Task: estimate the ML-r2SCAN result for SrMg₂InTh (I4mm).
Answer: 12 component of the elastic stiffness tensor in Voigt notation 22 GPa

Q: What does ML-r2SCAN give for Ti₆PtCo (Pm3̄)?
A: The 12 component of the elastic stiffness tensor in Voigt notation is 102 GPa.

Q: What does ML-r2SCAN give for Sc₄Ru₇Al₆ (Im3̄m)?
A: The 12 component of the elastic stiffness tensor in Voigt notation is 121 GPa.

Q: What does ML-r2SCAN give for SiMnGa (I4mm)?
A: The 12 component of the elastic stiffness tensor in Voigt notation is 101 GPa.